Surrogate-model predictions

crystal	method	remark	work of separation [J/m²]
rhombohedral B6As(10-11) with an orthorhombic OsP2(101) overlayer	ML-estimated r2SCAN+rVV10	-	2.91
rhombohedral Ca2PI(0001) with an orthorhombic Ag5SbS4(010) overlayer	ML-estimated r2SCAN+rVV10	-	0.37
RuAl(110) deposited on X2 oxyorthosilicate-type Y2SiO5(001)	ML-estimated r2SCAN+rVV10	this method failed a lab check: a work of adhesion's change between two substrates	1.15
t-HfO2(001) with a face-centered cubic Pt(110) overlayer	ML-estimated r2SCAN+rVV10	this method failed a lab check: work of separation	1.46